Estimated by a model fitted to DFT

formula	theory	remark	ideal work of separation (W$_{sep}$) [J m-2]
orthorhombic RuB$_{2}$ (001) on bcc V (110)	ML-estimated r²SCAN+rVV10	-	4.94
Fd-3m LaRh2(100) on Fm-3m SrTe(100)	ML-estimated r²SCAN+rVV10	this method failed a lab check: work of separation	1.15
bcc K (100) on hexagonal TaB$_{2}$ (0001)	ML-estimated r²SCAN+rVV10	-	1.53
hexagonal Hf (0001) on orthorhombic SrHfO$_{3}$ (101)	ML-estimated r²SCAN+rVV10	this method failed a lab check: work of separation	1.93
cubic AlAs (111)A on cubic CdS (111)A	ML-estimated r²SCAN+rVV10	-	1.18
P-3m1 PdTe2(0001) on R3c BaB2O4(11-20)	ML-estimated r²SCAN+rVV10	this method failed a lab check: work of separation	0.42
Fm-3m Pt(100) on P42/mnm TiO2(101)	ML-estimated r²SCAN+rVV10	this method failed a lab check: work of separation	1.6
C15 NdMg$_{2}$ (111) on cubic TiN (100)	ML-estimated r²SCAN+rVV10	-	1.64
cubic ThN (111) on hexagonal ZnS (10-10) [4H polytype]	ML-estimated r²SCAN+rVV10	this method failed a lab check: work of separation	1.99
bcc Ta (100) on hexagonal Mg (10-11)	ML-estimated r²SCAN+rVV10	-	2.44
Pm-3m LuPd(110) on P-3m1 La2O3(0001)	ML-estimated r²SCAN+rVV10	this method failed a lab check: work of separation	1.73
L12 NbRh$_{3}$ (100) on cubic FeNi$_{3}$ (110)	ML-estimated r²SCAN+rVV10	-	4.72
body-centered tetragonal In (101) on orthorhombic InVO$_{4}$ (011)	ML-estimated r²SCAN+rVV10	this method failed a lab check: work of separation	0.85
CsCl-type NdHg (100) on trigonal CaI$_{2}$ (0001)	ML-estimated r²SCAN+rVV10	this method failed a lab check: work of separation	0.37
tetragonal TiGa$_{3}$ (001) on tetragonal Cr$_{5}$B$_{3}$ (001)	ML-estimated r²SCAN+rVV10	-	5.58
cubic ScPtSb (110) on rhombohedral RbLaO$_{2}$ (10-14)	ML-estimated r²SCAN+rVV10	-	0.84